Predictions of a model fitted to DFT for materials that may not exist (not simulated directly):

compound & symmetry & functional & shear modulus μ [GPa] \\
\hline
Sc$_7$Ti$_3$B$_2$Ru$_{12}$ & Cmcm & ML-r2SCAN meta-GGA & 82 \\
CaMnPF & P4/nmm & ML-r2SCAN meta-GGA & 42.5 \\
Mn3SiGeAu3 & R-3m & ML-r2SCAN meta-GGA & 24.7 \\
KSrNbMoO$_6$ & Fddd & ML-r2SCAN meta-GGA & 110 \\